Q: What does ML-r2SCAN meta-GGA give for Ir$_{2}$In$_{2}$As (Pmmn)?
A: The imaginary dielectric function ε$_{2}$ (interband only) at 3 eV is 12.1.